These calculated values have been blurred a little, so none is exact.

According to approximate DFT (r2SCAN), the grain boundary segregation free energy for the Pd(F) alloy at 700 K equals about -0.76 eV.
For the valence-band offset (In0.25Al0.75P minus In0.375Al0.4375Ga0.1875P) for the InxAl1−xP (x = 0.25)/In0.375Al0.4375Ga0.1875P heterojunction grown on GaAs(001), the approximate HSE06 with spin–orbit coupling value is 0.09 eV.
For a Σ = 13 (510) CSL boundary in tungsten (second configuration) containing an impurity atom of sulfur in interstice 2, the approximate DFT (r2SCAN) grain boundary segregation energy per defect is -4.09 eV.
At the approximate hybrid DFT (HSE06) level, the highest saddle-point energy for solute jumps for N migration by the vacancy mechanism in HfO2 (Pca21, polar orthorhombic, on O's site, paired with a vacancy of O, charge +1) is 1.68 eV.
If approximate r2SCAN (VASP, on a learned potential's structure, cutoff ev: 450, mesh ang: 32, semicore: True) is used for the W Σ9(114) grain boundary with O at interstitial site 1 (2× supercell), the resulting grain boundary segregation energy per defect is -2.54 eV.
Result for Sb substituting for Si in plane 5 (site 1, 4 Si neighbors) at the a-Co0.50Si0.50/Si interface, sample 2, approximate HSE06 (VASP, unrelaxed) level, change in electron barrier height (ΔΦB,n): about -1.45 eV.
For the (V_O–H_i) defect complex in bixbyite In2O3 (remark: the atom fills the vacancy), the approximate hybrid DFT (HSE06) transition level (3+/+) below Ec is about 0.58 eV.
System: P-3m1 SrMg2N2(10-11) on P3121 B2O3(01-11); functional: approximate r2SCAN+rVV10 with HSE06 band edges; valence-band offset (SrMg2N2 minus B2O3): 4.65 eV.
